Machine-learning estimates, not calculations

crystal & theory & remark & ideal work of separation [J m⁻²] \\
\hline
Pnma SrSnO3(010) on Pbca PdSe2(001) & estimated r2SCAN+rVV10 & - & 0.67 \\
I4/mmm Ba3In2O6(001) on P63mc CdS(10-10) & estimated r2SCAN+rVV10 & - & 0.72 \\
hexagonal AuSn(0001)/rhombohedral MoS2(0001) & estimated r2SCAN+rVV10 & this method failed a lab check: work of separation & 0.59 \\
perovskite NdScO3(100)/tetragonal AgAuF4(110) & estimated r2SCAN+rVV10 & - & 1.81 \\
cubic LaS(100)/trigonal MgBe2N2(10-11) & estimated r2SCAN+rVV10 & this method failed a lab check: work of separation & 0.52 \\
B2 TbMg(100)/tetragonal Ba4Sb2O(001) & estimated r2SCAN+rVV10 & this method failed a lab check: work of separation & 1.14 \\
cubic YPd3(100)/cubic LaZn(110) & estimated r2SCAN+rVV10 & - & 3.24 \\
Cmcm NbB(010) on Fm-3m TiC(100) & estimated r2SCAN+rVV10 & - & 3.76 \\